Estimates for ideal, clean interfaces

Within ML-estimated r2SCAN+rVV10, the SrNb4O6(001)/BaZrO3(100) interface (remark: this method failed a lab check: work of separation) is found to have a work of separation of 2.7 J/m². I4/mcm Hf2Si(101) on Fm-3m Pb(100) was studied in ML-estimated r2SCAN+rVV10, where its work of separation equals 1.97 J/m². Within ML-estimated r2SCAN+rVV10, the NbGa3(112)/PrOI(001) interface (remark: this method failed a lab check: work of separation) is found to have a work of separation of 0.31 J/m². Within ML-estimated r2SCAN+rVV10, the Ag(100)/Zr2Si(001) interface is found to have a work of separation of 2.99 J/m². Within ML-estimated r2SCAN+rVV10, the ZrSi2(010)/Nb3Si2(110) interface is found to have a work of separation of 4.19 J/m². Within ML-estimated r2SCAN+rVV10, the NaLuS2(0001)/GaAs(111)A interface is found to have a work of separation of 0.62 J/m². Fm-3m TiN(100) on I4/mmm WSi2(101) was studied in ML-estimated r2SCAN+rVV10, where its work of separation equals 1.68 J/m². Within ML-estimated r2SCAN+rVV10, Be(0001) on WB(110) (α-MoB structure) (remark: this method has passed no lab check, and failed one on pairs that react) is found to have a work of separation of 3.22 J/m². Within ML-estimated r2SCAN+rVV10, P21/c Co2Al9(101) on Pn-3m Cu2O(111) (remark: this method failed a lab check: work of separation) is found to have a work of separation of 2.31 J/m². Within ML-estimated r2SCAN+rVV10, the ZrSi(010)/Er(0001) interface is found to have a work of separation of 2.97 J/m². Within ML-estimated r2SCAN+rVV10, the CaZrO3(100)/Ba3V2O8(01-12) interface is found to have a work of separation of 1.16 J/m². Fd-3m LaRh2(110) on Immm V3B4(001) was studied in ML-estimated r2SCAN+rVV10, where its work of separation equals 4.21 J/m². Within ML-estimated r2SCAN+rVV10, the Bi2Ir2O7(100)/rhombohedral Ga2O3(01-12) interface (remark: this method failed a lab check: work of separation) is found to have a work of separation of 1.3 J/m². Within ML-estimated r2SCAN+rVV10, F-43m SiC(100) on Fm-3m KCl(110) is found to have a work of separation of 0.6 J/m². the RbLaO2(0001)/hexagonal Si3N4(0001) interface was studied in ML-estimated r2SCAN+rVV10, where its work of separation equals 0.93 J/m². Within ML-estimated r2SCAN+rVV10, the NbPd3(112)/Re(10-11) interface is found to have a work of separation of 5.12 J/m². the Pt2Ge(11-21)/YbPd(111) interface was studied in ML-estimated r2SCAN+rVV10, where its work of separation equals 2.95 J/m². Within ML-estimated r2SCAN+rVV10, the MgAu(100)/Cu(111) interface is found to have a work of separation of 2.71 J/m². the Cd(10-10)/YFeO3(110) interface was studied in ML-estimated r2SCAN+rVV10 (remark: this method failed a lab check: work of separation), where its work of separation equals 1.03 J/m². the Ta(100)/monoclinic HfO2(10-1) interface was studied in ML-estimated r2SCAN+rVV10 (remark: this method failed a lab check: work of separation), where its work of separation equals 2.68 J/m². the Fe2B(211)/BeSiN2(010) interface was studied in ML-estimated r2SCAN+rVV10 (remark: this method failed a lab check: work of separation), where its work of separation equals 2.23 J/m². R-3m CsICl2(12-32) on R-3m SmSI(0001) was studied in ML-estimated r2SCAN+rVV10, where its work of separation equals 0.14 J/m². the VNi3(112)/SrO2(001) interface was studied in ML-estimated r2SCAN+rVV10 (remark: this method failed a lab check: work of separation), where its work of separation equals 4.19 J/m². Within ML-estimated r2SCAN+rVV10, the MgB4(001)/ZnSnP2(101) interface is found to have a work of separation of 1.51 J/m². Within ML-estimated r2SCAN+rVV10, Sn(100) on a corundum-type In2O3(01−12) substrate (remark: this method failed a lab check: a work of adhesion's change between two substrates) is found to have a work of separation of 1.16 J/m². Fm-3m Co2MnSi(110) on P-42m AgIn5Se8(001) was studied in ML-estimated r2SCAN+rVV10 (remark: this method failed a lab check: work of separation), where its work of separation equals 1.39 J/m². Within ML-estimated r2SCAN+rVV10, the ThP(100)/tetragonal GeO2(100) interface (remark: this method failed a lab check: work of separation) is found to have a work of separation of 1.84 J/m². Within ML-estimated r2SCAN+rVV10, the PaIr3(100)/HfSi2(010) interface is found to have a work of separation of 5.74 J/m². Within ML-estimated r2SCAN+rVV10, the ε-GaSe(0001)/Bi2Ti4O11(20-1) interface is found to have a work of separation of 0.21 J/m². Within ML-estimated r2SCAN+rVV10, the YSb(100)/BaHCl(101) interface (remark: this method failed a lab check: work of separation) is found to have a work of separation of 0.95 J/m². the Pt(111)/YCo5(11-21) interface was studied in ML-estimated r2SCAN+rVV10, where its work of separation equals 4.43 J/m². P-6m2 NbN(10-10) on Im-3m Mo(100) was studied in ML-estimated r2SCAN+rVV10, where its work of separation equals 3.6 J/m².